Surrogate-model predictions for known or invented materials (not calculations):

Ga0.375Al0.625N/Al0.625In0.375N heterojunction, pseudomorphic on GaN(10−10)
functional: ML-HSE06 with spin–orbit coupling
remark: this method failed a lab check
band offset CBM(In0.375Al0.625N) − CBM(Al0.625Ga0.375N): -1.00 eV

Tl2Co(SO4)2·6H2O (#14)
functional: ML-r2SCAN+U+rVV10
effective hole mass: 15.2 m₀

NbFePb2O6 (#146)
functional: ML-r2SCAN+U
effective hole mass: 1.14 m₀

tantalum (110) contact on chromium disilicide (10-10)
functional: ML-r2SCAN+rVV10 with HSE06 band edges
remark: this method failed a lab check
electron Schottky barrier: 1.08 eV